A fitted model's guesses for real and hypothetical materials.

| formula | space group | case | method | remark | result |
|---|---|---|---|---|---|
| Y2SiO5 (10-1) (C2/c) on Ga2AsP (112) (P-4m2) [zincblende (110)] | - | - | ML-r²SCAN+rVV10 | this method failed a lab check | work of separation 0.88 J/m² |
| CdSiAs2 | I-42d | indium substituting for cadmium | an ML model of the study of a defect (r²SCAN, against HSE06's band edges) | further charges may be stable | defect's formation energy in mid-gap, under the growth that favours it 0.34 eV |